Hf4 La8 O20 Sr1 (space group Pm, no. 6) / ML-HSE06 / predicted band gap Eg: 1.45 eV
C12H30O24Sm2 (space group P-1, no. 2) / ML-r2SCAN+rVV10 / hole mass: 10.5 m0
Al(111) in contact with ZrO2(210) (polar orthorhombic hafnia type) / ML-r2SCAN+rVV10 (remark: this method failed a lab check) / interfacial work of separation: 1.19 J/m2
Ta2O5(100)/SrTiO3(110) / ML-r2SCAN+rVV10 (remark: this method failed a lab check) / interfacial work of separation: 1.46 J/m2